Neither calculated nor measured, every value below is a machine-learned model's estimate of what the named method would find. Some random noise has been added.

The value we adopt for the ML-r2SCAN interface segregation energy (lowest-energy interface site minus semiconductor bulk site) of a substitutional Mg atom at the interface between Pt and Si(110) (remark: an idealized interface) is -4.0 eV.
Note that the ML-r2SCAN work of separation (relaxed separated slabs minus the joined interface, per unit area, with the impurity on its preferred side) for the Ir(111)/ZnO(10-10) (wurtzite structure) boundary decorated with 9.0e14 atoms/cm² of S (remark: not checked against measurements) is 0.40 J/m2.
The short answer is that the ML-r2SCAN best-site segregation energy for an interface between Zr5Ge3 and SiGe(001) containing an extra H atom between lattice sites (remark: an idealized interface) is -1.7 eV.
The ML-r2SCAN result for the best-site segregation energy (interface minus semiconductor interior) of F at an interstitial site placed at the Os-on-Si(110) interface (remark: an idealized interface) is -1.9 eV.
Estimated bulk-to-interface transfer energy (dopant energy at the best interface site minus that in the semiconductor) for the TaNi3/Si(001) interface with the C_i defect (remark: an idealized interface) (ML-r2SCAN): about -2.27 eV.
For an extra Li atom between lattice sites and Cl at an interstitial site side by side in Sc2O3, the pair stabilization energy (energy saved by combining two neutral defects into a neutral complex) expected from ML-HSE06 is about 4.65 eV.
Within ML-r2SCAN, the segregation energy (dopant energy at the best interface site minus that inside the semiconductor) for the H_i defect at the interface that SiGe(110) forms with TiSi2 (remark: an idealized interface) comes to -1.30 eV.
The interfacial work of separation (both surfaces relaxed, impurity retained by the one that binds it more strongly) for a film of Pb(111) on V-ended V2AlC(0001) (211 MAX structure) with H at an areal density of 9.6 nm^-2 at the interface (remark: not checked against measurements), according to ML-r2SCAN, is about 1.0 J/m².
The ML-r2SCAN prediction for the segregation energy (energy change on moving the dopant from inside the semiconductor to its most stable interface site) of the YGe/Si(001) interface with a single Mn interstitial (remark: an idealized interface) is about -2.3 eV.
For the relaxed interfacial work of separation for the Al3Sc(111)/rutile-type IrO2(100) boundary decorated with 10.6 atoms/nm² of F (remark: this method has passed no lab check, and failed one on pairs that react), the ML-r2SCAN+rVV10 value is about 5.2 J/m².
In ML-r2SCAN+rVV10, the impurity-modified work of separation associated with an interface holding 13.1 F atoms per square nanometre between Cr(110) and YOF(0001) (rhombohedral oxyfluoride structure) (remark: this method failed a lab check: a work of adhesion's change between two substrates) is 0.58 J/m².
For reference, the ML-r2SCAN+rVV10 relaxed separation work (lower of the values for leaving the impurity on the film or on the substrate) for an interface holding 2/3 ML of C between Cu(111) and MoB2(10-14) (rhombohedral MoB2 structure) (remark: this method has passed no lab check, and failed one on pairs that react) is about 1.96 J/m2.
Our ML-HSE06 estimate of the pair stabilization energy (energy saved by combining two neutral defects into a neutral complex) for Ta at a site normally held by Si immediately neighbouring a substitutional Pd atom in silicon is about 2.18 eV.
The pair binding strength (energy by which the neutral pair lies below its separate neutral constituents) obtained with ML-HSE06 for SiGe with an interstitial F atom sitting right next to C on the Si sublattice is 0.33 eV.
For the relaxed separation work (lower of the values for leaving the impurity on the film or on the substrate) for the Ir(001)/NaF(001) (rock salt structure) interface after the addition of an amount of Cr equivalent to 1/4 ML (remark: this method failed a lab check: a work of adhesion's change between two substrates), the ML-r2SCAN+rVV10 value is 1.3 J/m2.
